Surrogate-model predictions

ML-hybrid DFT (HSE06) run on 4H-CSi, vacancy–F defect pair (V_{C}–Fᵢ) (remark: shallow levels aren't counted) finished: transition level below conduction band (+2/+1) = 2.64 eV
estimated hybrid DFT (HSE06) run on α-Al2O3 (R-3c), interstitial Al next to interstitial Cu finished: binding energy (positive if they attract) (Al_i(-1) + Cu_i(-1) → Al_i–Cu_i(-2)) = 1.46 eV
estimated hybrid DFT (HSE06) run on diamond cubic Si (Fd-3m), interstitial Fe next to interstitial Li (remark: shallow levels aren't counted) finished: transition level below conduction band (+2/+1) = 0.83 eV
ML-estimated hybrid DFT (HSE06) run on c-In₂O₃, S–S defect pair (S_{O}–S_{O}) finished: binding energy (positive if they attract) (S_O(0) + S_O(+2) → S_O–S_O(+2)) = 1.04 eV
surrogate DFT (r2SCAN) run on Ga2O3 (C2/m), Cu migration by the vacancy mechanism, β-phase, on Ga's site, paired with a vacancy of Ga, charge -4 finished: migration barrier = 1.87 eV
estimated hybrid DFT (HSE06) run on monoclinic O₂Zr (P2₁/c), Mg–Nb defect pair (Mg_{Zr}–Nb_{Zr}) finished: binding energy (positive if they attract) (between neutral defects) = 2.46 eV
estimated hybrid DFT (HSE06) run on monoclinic HfO₂ (P2₁/c), Li–Nb defect pair (Li_{Hf}–Nb_{Hf}) finished: binding energy (positive if they attract) (Fermi level at mid-gap) = 1.01 eV
estimated hybrid DFT (HSE06) run on 2H-AlN, Lu–Y defect pair (Lu_{Al}–Y_{Al}) finished: binding energy (positive if they attract) (Fermi level at the valence band's top) = -0.05 eV
ML-predicted hybrid DFT (HSE06) run on C (Fd-3m), vacancy–Na defect pair (V_{C}–Naᵢ) (remark: shallow levels aren't counted) finished: transition level below conduction band (0/-1) = 2.86 eV
ML-predicted hybrid DFT (HSE06) run on quartz (O₂Si) (P3₂21), F–Be defect pair (F_{O}–Beᵢ) (remark: shallow levels aren't counted) finished: transition level above valence band (+3/+1) = 2.37 eV
surrogate hybrid DFT (HSE06) run on diamond-cubic Ge (Fd-3m), B substitutional complexed with a vanadium substitutional finished: binding energy (positive if they attract) (Fermi level at mid-gap) = 0.3 eV
ML-hybrid DFT (HSE06) run on wurtzite GaN, F–C defect pair (F_{N}–Cᵢ) (remark: shallow levels aren't counted) finished: transition level above valence band (+2/+1) = 1.48 eV